Properties predicted by machine learning for possibly hypothetical materials (not first-principles results):

- amorphous silicon barium lithium oxide (Ba/(Si+Ba+Li) = 0.33, Li/(Si+Ba+Li) = 0.14): ML-DFT (r2SCAN) (remark: a learned potential made the glass) static dielectric constant 9.1
- amorphous Si46Y37Al17 oxide: ML-DFT (r2SCAN) (remark: a learned potential made the glass) static dielectric constant 9.5
- amorphous aluminum hafnium tantalum oxide (Hf/(Al+Hf+Ta) = 0.35, Ta/(Al+Hf+Ta) = 0.07): ML-DFT (r2SCAN) (remark: a learned potential made the glass) static dielectric constant 13.1
- amorphous Sb11Ge22Se41S26: ML-DFT (r2SCAN) (remark: a learned potential made the glass) static dielectric constant 9.7
- amorphous Si–As–Te–S (31 at.% Si, 27 at.% As, 21 at.% Te and 21 at.% S): ML-DFT (r2SCAN) (remark: a learned potential made the glass) static dielectric constant 9.5
- amorphous bismuth phosphorus oxide (P/(Bi+P) = 0.13): ML-DFT (r2SCAN) (remark: a learned potential made the glass) static dielectric constant 24.8
- amorphous Sb–Te–S (41 at.% Sb, 10 at.% Te and 49 at.% S): ML-DFT (r2SCAN) (remark: a learned potential made the glass) static dielectric constant 26.8
- amorphous W–Si–N (42 at.% W, 17 at.% Si and 41 at.% N, 2.742 g/cm3): ML-DFT (r2SCAN) (remark: a learned potential made the glass) static dielectric constant 15.4
- amorphous Ge60Bi19Zr14Ti7 oxide: ML-DFT (r2SCAN) (remark: a learned potential made the glass) static dielectric constant 11.9
- amorphous ZrNbON (21.8 at.% Zr, 12.8 at.% Nb, 45.1 at.% O and 20.3 at.% N): ML-DFT (r2SCAN) (remark: a learned potential made the glass) static dielectric constant 28.7
- amorphous B45Zr39Sr16 oxynitride with 55% N: ML-DFT (r2SCAN) (remark: a learned potential made the glass) static dielectric constant 15.6
- amorphous silicon sodium oxide (Na/(Si+Na) = 0.23): ML-DFT (r2SCAN) (remark: a learned potential made the glass) static dielectric constant 4.94
- amorphous lanthanum hafnium zirconium oxide (Hf/(La+Hf+Zr) = 0.39, Zr/(La+Hf+Zr) = 0.05): ML-DFT (r2SCAN) (remark: a learned potential made the glass) static dielectric constant 23.1
- amorphous Si68Fe32 oxide: ML-DFT (r2SCAN) (remark: a learned potential made the glass) static dielectric constant 5.36
- amorphous zirconium titanium lanthanum oxide (Ti/(Zr+Ti+La) = 0.24, La/(Zr+Ti+La) = 0.05): ML-DFT (r2SCAN) (remark: a learned potential made the glass) static dielectric constant 25.0
- amorphous N79Ca11Si10 oxynitride with 41% N: ML-DFT (r2SCAN) (remark: a learned potential made the glass) static dielectric constant 7.02
- amorphous SiAlZrON (22.5 at.% Si, 9.6 at.% Al, 8 at.% Zr, 28.7 at.% O and 31.1 at.% N): ML-DFT (r2SCAN) (remark: a learned potential made the glass) static dielectric constant 10.9
- amorphous Pb65Cu17Zr18 oxide: ML-DFT (r2SCAN) (remark: a learned potential made the glass) static dielectric constant 20.0
- amorphous Al85Hf15 oxynitride with 25% N: ML-DFT (r2SCAN) (remark: a learned potential made the glass) static dielectric constant 10.9
- amorphous Ag39Te39Se15S7: ML-DFT (r2SCAN) (remark: a learned potential made the glass) static dielectric constant 27.7
- amorphous Sb49Ge6Se42Te3: ML-DFT (r2SCAN) (remark: a learned potential made the glass) static dielectric constant 31.5
- amorphous lanthanum hafnium bismuth oxide (Hf/(La+Hf+Bi) = 0.28, Bi/(La+Hf+Bi) = 0.21): ML-DFT (r2SCAN) (remark: a learned potential made the glass) static dielectric constant 23.7
- amorphous Hf90Ca10 oxynitride with 22% N: ML-DFT (r2SCAN) (remark: a learned potential made the glass) static dielectric constant 20.9
- amorphous Bi38Ba37B25 oxide: ML-DFT (r2SCAN) (remark: a learned potential made the glass) static dielectric constant 14.5